Estimates, from a fitted model

# ML-estimated band-gap energy [eV]; ML-estimated polycrystalline bulk modulus [GPa]
KTbV2O7 (No. 14) is 2.9 49.3
Sn0.64Ge0.36Se is 0.9 37.1
Cs1.94Rb0.06PtI6 is 1.3 13.4
Sr3Bi1.06N0.873Br0.097O0.05 is 0.9 46.6
Rb3Cr2S3I12Br3 is 1.4 12.5
AlC3NS2Br5 is 3.2 8.9
Zr0.81Se1.96Te0.04 (P-3m1) is 0.9 37.8
CdHg3C6S6N6Br2 is 3.4 13.3
Al0.73Y0.27N is 4.3 162
Zn0.989Ag0.011Te is 2.3 49.0
SiFO is 6.8 16.3
B2Ba3CaS13Si3 is 3.7 40.8
NaTlS2 is 2.1 28.2
Cd0.46Hg0.54Se is 0.70 52
Nd3Mg0.5Sn0.05Si0.95S7 is 2.6 66
La0.52Y0.48H3 is 2.3 72